Estimates for ideal, clean interfaces

formula, method, remark, work of separation [J/m²]
film of fcc Rh(111) on rhombohedral Sr3P2O8(0001), estimated r2SCAN+rVV10, this method failed a lab check: work of separation, 0.71
P4/mmm TaRu(111) on P42/mnm CrO2(101), estimated r2SCAN+rVV10, -, 3.7
film of trigonal ZrTe2(0001) on zircon-type CaCrO4(101), estimated r2SCAN+rVV10, this method failed a lab check: work of separation, 0.29
film of tetragonal SrNb4O6(001) on hexagonal WC(10-10), estimated r2SCAN+rVV10, -, 2.93